Surrogate-model predictions

| Formula | Symmetry | Case | Theory | Remark | (4+/6+) transition level above the valence band [eV] |
|---|---|---|---|---|---|
| polar orthorhombic hafnium dioxide | Pca2_1 | N-Co pair (N_O–Co_i) | ML-estimated HSE06 | shallow levels aren't counted | 1.12 |